Output of a DFT surrogate for materials that may not exist (not simulated directly)

Compound & Functional & Remark & Effective work function [eV] \\
\hline
crystalline Nb3HfN4 on amorphous ZrO2 & ML-r2SCAN & a learned potential made the glass; this method failed a lab check & 3.60 \\
amorphous HfSiO$_4$ covered by crystalline BaC, interfacial oxygen 2 nm⁻² & ML-r2SCAN & a learned potential made the glass; this method failed a lab check & 3.67 \\
amorphous ZrO$_2$ covered by crystalline MoNbC$_2$, interfacial oxygen 2 nm⁻² & ML-r2SCAN & a learned potential made the glass; this method failed a lab check & 4.16 \\
amorphous Al$_2$O$_3$ covered by BiMo & ML-r2SCAN & a learned potential made the glass; this method failed a lab check & 4.30 \\
crystalline Co3Zr on amorphous HfSiO4 with 2 O/nm² between them & ML-r2SCAN & a learned potential made the glass; this method failed a lab check & 4.28 \\
amorphous ZrO$_2$ covered by Hf$_3$Ca & ML-r2SCAN & a learned potential made the glass; this method failed a lab check & 3.56 \\
amorphous ZrO$_2$ covered by largely disordered V$_3$Ni, interfacial oxygen 4.5 nm⁻² & ML-r2SCAN & a learned potential made the glass; this method failed a lab check & 3.91 \\
amorphous Al$_2$O$_3$ covered by largely disordered Sc$_3$Be, interfacial oxygen 4.5 nm⁻² & ML-r2SCAN & a learned potential made the glass; this method failed a lab check & 3.25 \\
amorphous Al$_2$O$_3$ covered by La$_3$Pd & ML-r2SCAN & a learned potential made the glass; this method failed a lab check & 3.40 \\
crystalline HfTiN2 on amorphous ZrO2 & ML-r2SCAN & a learned potential made the glass; this method failed a lab check & 3.54 \\
amorphous Al$_2$O$_3$ covered by crystalline TaAl, interfacial oxygen 2 nm⁻² & ML-r2SCAN & a learned potential made the glass; this method failed a lab check & 3.96 \\
largely disordered ReY on amorphous Al2O3 & ML-r2SCAN & a learned potential made the glass; this method failed a lab check & 3.29 \\
amorphous HfSiO$_4$ covered by AuW & ML-r2SCAN & a learned potential made the glass; this method failed a lab check & 4.62 \\
amorphous Al$_2$O$_3$ covered by crystalline Nb$_3$VN$_4$ & ML-r2SCAN & a learned potential made the glass; this method failed a lab check & 3.54 \\
amorphous ZrO$_2$ covered by crystalline CuIr & ML-r2SCAN & a learned potential made the glass; this method failed a lab check & 4.76 \\
amorphous HfO$_2$ covered by SrTa & ML-r2SCAN & a learned potential made the glass; this method failed a lab check & 3.24 \\